Rough figures, taken from calculations and perturbed at random

α-Al2O3, 0 state of the interstitial Ge atom / approximate r2SCAN / diffusion barrier (within the (0 0 1) plane): 1.99 eV
silicon, Te on Si's site next to a vacancy of Si / approximate HSE06 / association energy for Te_Si(+1) + v_Si(-1) → Te_Si–v_Si(0): 2.59 eV
4H-SiC, vacancy of C next to interstitial H / approximate HSE06 / binding energy (positive if they attract) (v_C(0) + H_i(-1) → v_C–H_i(-1)): 1.19 eV
m-HfO2, La on Hf's site next to W on Hf's site / approximate HSE06 / energy released by the reaction La_Hf(-1) + W_Hf(0) → La_Hf–W_Hf(-1): 0.04 eV